Surrogate-model predictions

| Formula | Symmetry | System | Functional | Remark | +1/0 charge-state transition energy above the VBM [eV] |
|---|---|---|---|---|---|
| wurtzite GaN | P63mc | Ag at a site normally held by Ga adjacent to the Sc-on-Ga substitution | ML-predicted HSE06 | shallow levels aren't counted | 0.13 |